Estimates for ideal, clean interfaces

1. Cc Ga<sub>2</sub>Se<sub>3</sub>(010) covered by I4/mcm Co<sub>2</sub>B(211): estimated r2SCAN+rVV10 (remark: this method failed a lab check: work of separation) work of separation 1.46 J/m²